Rough figures, taken from calculations and perturbed at random

We ran approximate HSE06 on the S_C–B_C complex in 4H-carborundum (P63mc, hexagonal) and found that its (+1/0) thermodynamic transition level above the valence band edge is 2.7 eV.
When the Ga_i–Cd_Ga complex in gallium mononitride (GaN) is calculated with approximate HSE06, the Eb (> 0 is attractive) for Cd_Ga^-1 + Ga_i^+1 ⇌ (Cd_Ga-Ga_i)^0 is 0.89 eV.
We ran approximate HSE06 on the F_i–Si_Zr complex in baddeleyite (zirconium(IV) oxide) (remark: Si_Zr–F_i can rearrange into a lower defect; the host may rearrange around Si_Zr–F_i(+2); F_i(+1) can rearrange into a lower defect; F_i can rearrange into a lower defect) and found that its Eb (> 0 is attractive) for Si_Zr^+1 + F_i^+1 ⇌ (Si_Zr-F_i)^+2 is -0.36 eV.
When Hf on Ge's site next to Y on Ge's site in alpha-quartz GeO2 (P3121) is calculated with approximate HSE06 (remark: Hf_Ge–Y_Ge(0) is lower with its parts further apart; Hf_Ge–Y_Ge(-1) is lower with its parts further apart), the (0/−1) thermodynamic transition level above the valence band edge is 2.11 eV.
When the Mg_Hf–In_Hf complex in monoclinic hafnium(IV) oxide (P21/c, monoclinic) is calculated with approximate HSE06, the (−1/−3) thermodynamic transition level above the valence band edge is 1.95 eV.
When interstitial arsenic (As_i) diffusion in tungsten(IV) selenide (WSe2) (P63/mmc, hexagonal) (bulk 2H, q=0, unpaired electrons: 1) is calculated with approximate HSE06, the migration energy barrier Em parallel to the (0 0 1) plane is 0.82 eV.
We ran approximate HSE06 on the V_Be–Li_Be complex in wurtzite beryllium monoxide (P63mc, hexagonal) (remark: Li_Be–v_Be can rearrange into a lower defect) and found that its (−2/−3) thermodynamic transition level above the valence band edge is 3.12 eV.
When the Hf_Al–Hf_Al complex in α-aluminum(III) oxide (R-3c, rhombohedral) is calculated with approximate HSE06, the Eb (> 0 is attractive) for Hf_Al^+1 + Hf_Al^+1 ⇌ (Hf_Al-Hf_Al)^+2 is -0.22 eV.
When the Mo_In–C_O complex in c-diindium trioxide is calculated with approximate HSE06 (remark: a level of C_O–Mo_In may be missing), the Eb (> 0 is attractive) for C_O^+2 + Mo_In^+1 ⇌ (C_O-Mo_In)^+3 is 0.78 eV.
When the Sr_La–Mg_Al complex in rhombohedral lanthanum aluminium oxide (R-3c, rhombohedral) is calculated with approximate HSE06, the Eb (> 0 is attractive) for neutral defects is 0.09 eV.
When the V_Si–Al_Si complex in elemental silicon (Si) is calculated with approximate HSE06, the (0/−1) thermodynamic transition level below the conduction band edge is 0.96 eV.
We ran approximate HSE06 on the C_O–Be_Ga complex in beta-gallium sesquioxide (C2/m, monoclinic) (remark: Be_Ga–C_O(+5) has rearranged away from the named sites; Be_Ga–C_O(+5) may not be converged) and found that its Eb (> 0 is attractive) for Be_Ga^+1 + C_O^+4 ⇌ (Be_Ga-C_O)^+5 is 4.89 eV.
We ran approximate HSE06 on the As_Ga–As_Ga complex in gallium monoarsenide (GaAs) (remark: the host may rearrange around As_Ga–As_Ga(0); at or just beyond a band edge in HSE06) and found that its (0/−2) thermodynamic transition level above the valence band edge is 1.68 eV.
We ran approximate r2SCAN on interstitial tin (Sn_i) diffusion in yttrium(III) fluoride (YF3) (Pnma, orthorhombic) (orthorhombic, q=+4) and found that its migration barrier Em in the [0 1 0] direction is 1.37 eV.
We ran approximate HSE06 on the Zr_Y–Si_Y complex in cubic yttrium sesquioxide (Ia-3, cubic) and found that its (−1/−2) thermodynamic transition level below the conduction band edge is 0.02 eV.
When the In_Ge–B_Ge complex in germanium (Ge) is calculated with approximate HSE06, the Eb (> 0 is attractive) for neutral defects is 0.12 eV.